Estimates, from a fitted model

Columns: ML-estimated elastic stiffness constant C33 [GPa]; ML-estimated bulk modulus [GPa]
ScHo3Se6 = 111 64
Ba2TcO4 = 190 110
SbSe = 39.1 40
ScN2Si2 = 294 140
Ba0.85Y0.15Be2N2 = 186 110
NaTaWO6 = 203 110